Ag9Zn2Al16Ca15 (11-1) [P-1] by ML-r²SCAN => E_vac − E_F 3.18 eV
hexagonal K3Bi(10-11) on top of orthorhombic CdP2(010) by ML-r²SCAN+rVV10 with HSE06 band edges => valence band offset of K3Bi with respect to CdP2 0.68 eV
La2Al3 [Fdd2] by ML-r²SCAN => heat of formation -0.44 eV atom⁻¹
CdAl2SiSb4 [I-42m], (110) surface by ML-r²SCAN+rVV10 => surface energy σ 0.70 J m-2
amorphous Si-Al-Ti-O-N (cation ratio Si:Al:Ti = 52:36:12, N/(N+O) = 0.21) by an ML model of a learned potential => ρ 2.73 g/cm^3
PbZrO3/KTa0.5Nb0.5O3 on CaZrO3(001) by an ML model of a dielectric-dependent hybrid + SOC (remark: this method failed a lab check) => conduction band offset of KTa0.5Nb0.5O3 with respect to PbZrO3 -0.90 eV
CaSb2S4 [C2/m] by ML-r²SCAN+rVV10 (remark: without LO-TO splitting) => maximum zone-center phonon frequency (no LO-TO splitting) 340 cm-1
amorphous SiO2/HfO2 with an oxide layer of 75% Rb and 25% Zr by ML-r²SCAN (remark: a learned potential made the glass; this method failed a lab check; the HfO2 is largely crystalline) => ΔV_th -1.631 V
CaK2Cl4 (010) [Pna21], from the bulk band edges by ML-r²SCAN+rVV10 => IP 6.88 eV
SiTi15O32 [P-4m2] by ML-r²SCAN+U => heat of formation -3.28 eV atom⁻¹
AlAg2Ba2Se5 [C2/m] by ML-r²SCAN+rVV10 => bulk modulus K 45.1 GPa
tetragonal Ag2BaGeS4(001) on top of tetragonal MgAs4(100) by ML-r²SCAN+rVV10 with HSE06 band edges => valence band offset of Ag2BaGeS4 with respect to MgAs4 -0.35 eV
In4SiB4O14 [Pmc21] by ML-r²SCAN+rVV10 => average LTC at 300 K excluding isotope scattering, from r2SCAN Boltzmann transport calculations 6.1 W/mK
amorphous In6Se94 by ML-r²SCAN with HSE06's shift (remark: a learned potential made the glass; this method failed a lab check) => estimated Tauc band gap 1.35 eV
Cu3AsO4 [P-43m] by ML-r²SCAN => bulk modulus K 113 GPa
cubic LaAlO3(110) on top of cubic NaCl(110) by ML-r²SCAN+rVV10 with HSE06 band edges => valence band offset of LaAlO3 with respect to NaCl 1.15 eV